{"formula": "lutetium(III) nitride", "sg": "Fm-3m, #225", "case": "Nᵢ center", "xc": "ML-r2SCAN with HSE06 band edges", "remark": "further charges may be stable", "E(0/−1) - E_VBM [eV]": 0.74}
{"formula": "melt-quenched amorphous Si₀.₇₅Mg₀.₁₃Sc₀.₁₂O₁.₃₂N₀.₃₃", "xc": "an ML model of a learned potential", "density ρ [g/cm^3]": 2.65}
{"formula": "AlReO₄(12-31) surface", "sg": "P-6, #174", "xc": "ML-r2SCAN+rVV10", "surface energy [J/m2]": 1.59}
{"formula": "Gd2MgHfO6", "sg": "Ibca", "xc": "ML-HSE06", "static k value": 16.0}